# Estimates from a network trained on simulations for real and hypothetical materials (not simulated directly)

| Compound | Symmetry | Case | Functional | Remark | Defect formation energy ΔH<sub>D</sub>,q (q = +1, E<sub>F</sub> = E<sub>V</sub>) [eV] |
|---|---|---|---|---|---|
| rhombohedral DyOF | - | Cl-for-F substitution, optimal growth conditions for forming the defect | ML-r2SCAN with HSE06 band edges | further charges may be stable | 0.50 |
| orthorhombic Zn<sub>4</sub>CdTe<sub>4</sub>S | No. 44 | Al-for-Zn substitution, optimal growth conditions for forming the defect | ML-r2SCAN+rVV10 with HSE06 band edges | further charges may be stable | -0.60 |
| NaZn3GaS5 | P213 | Hf on Ga's site, in the growth that favours it most | ML-r2SCAN+rVV10 with HSE06 band edges | further charges may be stable | -0.85 |
| BaYNiSe3 | Cmcm | I on Se's site, in the growth that favours it most | ML-r2SCAN+rVV10 with HSE06 band edges | further charges may be stable | 0.50 |